Calculated results with some random noise added

approximate HSE06 predicts that the Si-H pair (Si_{Zr}–H_{i}) in monoclinic ZrO2 (P2_1/c) has a pairing energy (EF at midgap, energy cost of separating the pair) of 0.44 eV. approximate r2SCAN predicts that Nb migration by the vacancy mechanism in ZrN (Fm-3m) (rock-salt, on Zr's site, paired with a vacancy of Zr) has an E_mig for 3D diffusion of 4.12 eV.